A machine-learned model estimated all of the following values to approximate the stated functional; they are not calculations or measurements. Some random noise has been added.

For the pairing energy (neutral defects, > 0 is attractive) of a Ni–F defect pair (Ni_Si–Fᵢ) in Si, estimated HSE06 yields 1.1 eV.
Applied to the vacancy-dopant cluster MgSb2V in diamond-cubic germanium (remark: all defects neutral), estimated HSE06 gives the total vacancy-dopant binding energy as 5.32 eV.
The binding energy of the added interstitial for the vacancy-dopant cluster Sb4V in diamond cubic Si after capturing interstitial tantalum (remark: all defects neutral), according to estimated HSE06, is 1.16 eV.
Based on estimated HSE06, the association energy (energy released on pairing) for neutral defects for Hf_i-O_i in silicon-I is estimated at 0.6 eV.
For a system consisting of a complex of a Mo substitutional and a P substitutional (Mo$_{\mathrm{Ge}}$–P$_{\mathrm{Ge}}$) in diamond-cubic Ge (Fd$\bar{3}$m, #227), the estimated HSE06 pairing energy for neutral pair from neutral constituents (positive if bound) is about 1.91 eV.
Estimated HSE06 | Al at an interstitial site next to Pt on a lattice site in Si-I | binding energy of the complex (neutral pair from neutral constituents, > 0 is attractive) | 2.55 eV
Evaluating the interstitial trapping energy for diamond-cubic Ge containing vanadium at an interstitial site attached to a cluster of four Be substituted next to a vacancy (remark: all defects neutral) with estimated HSE06 gives 2.4 eV.
In this work, the pairing energy for neutral pair from neutral constituents (positive if bound) for substitutional vanadium neighboring an interstitial hydrogen atom in diamond-cubic germanium (Fd-3m, No. 227) at the estimated HSE06 level is about 1.2 eV.
The interstitial detachment energy (cost of moving the added interstitial far from the cluster, all species neutral) obtained with estimated HSE06 for Si containing an extra ruthenium atom between lattice sites attached to the As3V cluster is 2.6 eV.
